This document contains no calculations or measurements, only machine-learned estimates of what each named method would give. Some random noise has been added.

The estimated r2SCAN meta-GGA functional places the segregation energy (energy change on moving the dopant from inside the semiconductor to its most stable interface site) for B at an interstitial site at the boundary between silicon (111) and a film of IrGe (remark: an idealized interface) at -2.5 eV.
Based on estimated r2SCAN meta-GGA, the segregation energy (minimum dopant energy over interface sites minus its energy within the semiconductor) for Mn at an interstitial site at an interface site in the barium monogermanide/silicon (111) stack (remark: an idealized interface) is estimated at -1.3 eV.
What does estimated r2SCAN meta-GGA give for the segregation energy of the Zn_i defect at the boundary between germanium (111) and a film of TiCu$_2$Al (remark: an idealized interface)? about -1.8 eV.
Estimated r2SCAN meta-GGA puts the interfacial segregation energy (energy at the preferred interface site, taking the semiconductor interior as zero) for As occupying one Si site located at the silicon (110)/molybdenum boundary (remark: an idealized interface) at -0.93 eV.
For the interface segregation energy (referenced to the dopant inside the semiconductor, negative if the best interface site attracts it) of an interface between Pt$_3$Si and SiGe (110) containing interstitial Ag (remark: an idealized interface), estimated r2SCAN meta-GGA yields -3.44 eV.
If estimated r2SCAN meta-GGA is used for the Ga-on-Si substitution where a-Sc$_{0.8}$Y$_{0.2}$O$_{1.5}$ meets silicon (100) (remark: an idealized interface; a learned potential made the glass), the resulting interfacial segregation energy is 0.2 eV.
Method: estimated r2SCAN meta-GGA; property: dopant segregation energy; structure: interstitial Nb at the junction of NbGa$_3$ and SiGe (100) (remark: an idealized interface); value: -1.74 eV.
System: a single Ta interstitial at the buried interface of lead (fcc)-covered silicon (111) (remark: an idealized interface); functional: estimated r2SCAN meta-GGA; interfacial dopant segregation energy: -0.88 eV.
In the estimated r2SCAN meta-GGA description of an interstitial Cl atom at the interface that germanium (110) forms with vanadium disilicide (remark: an idealized interface), the interfacial segregation energy is -3.07 eV.
Here the dopant segregation energy (best interface site relative to the semiconductor interior, negative if the interface is preferred) for an interstitial Pd atom in the interfacial region of Mo$_3$Ge/silicon (111) (remark: an idealized interface) is given by estimated r2SCAN meta-GGA as -1.86 eV.
Going by estimated r2SCAN meta-GGA, the interface segregation energy (lowest-energy interface site minus semiconductor bulk site) for a-Al$_2$Mg$_2$O$_5$ on silicon (100) with In at a site normally held by Si at the interface (remark: an idealized interface; a learned potential made the glass) should be -0.4 eV.
Evaluating the best-site segregation energy for a substitutional Ge atom where Hf$_5$Si$_3$ (Mn5Si3 type) meets silicon (111) (remark: an idealized interface) with estimated r2SCAN meta-GGA gives 0.3 eV.
In the estimated r2SCAN meta-GGA description of a single N interstitial at the plane of contact between strontium and SiGe (100) (remark: an idealized interface), the energy of segregation (dopant at the optimal interface site minus dopant in the semiconductor) is about -2.9 eV.
The estimated r2SCAN meta-GGA number for the interfacial segregation energy (energy at the preferred interface site, taking the semiconductor interior as zero) of one S atom in place of a host Si atom where MgPd meets silicon (111) (remark: an idealized interface) is about -1.73 eV.
Within the estimated r2SCAN meta-GGA approximation, the segregation energy (final minus initial energy as the dopant leaves the semiconductor interior for the best interface site) for Al at a site normally held by Si sitting between the Cr$_3$Ga (relaxed from COD 1524415) film and the silicon (111) surface (remark: an idealized interface) takes the value about -1.5 eV.
The short answer is that the estimated r2SCAN meta-GGA interface segregation energy for one As atom in place of a host Si atom where ditantalum silicide meets silicon (100) (remark: an idealized interface) is -0.7 eV.
